# Output of a DFT surrogate for real and hypothetical materials (not calculations)

According to ML-r2SCAN+rVV10 with HSE06 band edges, cubic MgPd(100) on a cubic BAs(100) substrate (remark: this method failed a lab check) has an n-type SBH of 1.43 eV. According to ML-r2SCAN+rVV10 with HSE06 band edges, the cubic C(111)/cubic CsBr(110) interface, lattice match 2 has a valence-band edge of C above that of CsBr of 0.24 eV. At the ML-r²SCAN level, a neutral O vacancy in C15H9NO2 (P1) (O-rich) shows an energy of formation of 2.90 eV. At the ML-r2SCAN+rVV10 level, SrGdTl2Br6Cl (P21/m) shows a predicted band gap Eg of 3.09 eV. At the ML-r²SCAN level, orthorhombic Co3Pt2 (#43) shows a formation energy per atom of -0.07 eV atom⁻¹. According to ML-r2SCAN+rVV10, amorphous Ge39Ga8As9Se44 (remark: a learned potential made the glass) has a Young's modulus of 35.0 GPa. According to ML-r2SCAN+rVV10 with HSE06 band edges, Ni at the Mg position (Ni_{Mg}) in monoclinic Mg3Te2Se (#9) (remark: further charges may be stable) has a (0/-) thermodynamic transition level above the valence band edge of 2.06 eV. At the ML model of a dielectric-dependent hybrid + SOC level, the NaTa0.25Sb0.75O3/NaSbO3 heterojunction grown on PbTi0.5Ge0.5O3(001) (remark: this method failed a lab check) shows a valence-band edge of NaTa0.25Sb0.75O3 above that of NaSbO3 of 0.12 eV.